# Output of a DFT surrogate for materials that may not exist

When monolayer h-BN contacted by niobium(110) is calculated with ML-r²SCAN+rVV10, the unrelaxed work of separation W_sep is 1.01 J m⁻².
When monolayer bismuth oxybromide contacted by indium(001) is calculated with ML-r²SCAN+rVV10, the unrelaxed work of separation W_sep is 0.29 J m⁻².
We ran ML-r²SCAN+rVV10 on monolayer ZrS2 on PtTe and found that its unrelaxed work of separation W_sep is 0.29 J m⁻².
When monolayer bismuth telluride contacted by palladium(111) is calculated with ML-r²SCAN+rVV10, the unrelaxed work of separation W_sep is 1.86 J m⁻².
When monolayer zirconium nitride chloride contacted by CuZn(110) is calculated with ML-r²SCAN+rVV10, the unrelaxed work of separation W_sep is 0.28 J m⁻².
We ran ML-r²SCAN+rVV10 on monolayer arsenene on Pb(111) and found that its unrelaxed work of separation W_sep is 0.41 J m⁻².
We ran ML-r²SCAN+rVV10 on monolayer HfS2 on Ta(100) and found that its unrelaxed work of separation W_sep is 2.90 J m⁻².
When monolayer WSSe (Se side down) contacted by purple plague (111) is calculated with ML-r²SCAN+rVV10, the unrelaxed work of separation W_sep is 0.48 J m⁻².